Estimates, from a fitted model

Table. ML-estimated refractive index.
gallium indium nitride Ga$_{0.05}$In$_{0.95}$N 2.71
Rb$_{2}$PS$_{3}$F 1.77
ErKO$_{8}$S$_{2}$ 1.61
aluminum gallium nitride Al$_{0.45}$Ga$_{0.55}$N 2.21
K3Ca9N7 2.30
indium chromium manganese selenide In$_{0.95}$Cr$_{0.05}$Mn$_{0.006}$Se 3.18
BaSiS3 2.13
Rb2NaAsSe4 (P21/m) 2.13